DyAsSe [Pnma, orthorhombic] / ML-HSE06 hybrid DFT (remark: 4f levels left out) / predicted band gap 0.09 eV
GeSi2Te5 [Cmcm] / ML-HSE06 hybrid DFT / predicted band gap 0.22 eV